# Machine-learning estimates for known or invented materials

ML-HSE06+SOC gives Si0.25Ge0.75/Si0.65625Ge0.25Sn0.09375 on Si(001) (remark: this method failed a lab check) a conduction band lineup (Si0.65625Ge0.25Sn0.09375 measured from Si0.25Ge0.75) of -0.2 eV.
ML-r2SCAN+rVV10 predicts that amorphous iron-zinc-nitrogen-hydrogen (45 at.% Fe, 32 at.% Zn, 11 at.% N and 12 at.% H, 2.438 g/cc) (remark: a learned potential made the glass) has a modulus of elasticity in tension of 148 GPa.
ML-r2SCAN predicts that amorphous SiO2/HfO2 with an oxide layer of 50% In and 50% Y, at 3.6×10¹⁴ cations/cm² (remark: a learned potential made the glass; this method failed a lab check; the HfO2 is largely crystalline) has a ΔVT of -0.26 V.
ML-r2SCAN predicts that magnesium dissolved at low concentration in body-centered tetragonal indium metal has a solution energy relative to the elemental solute of 0.0 eV.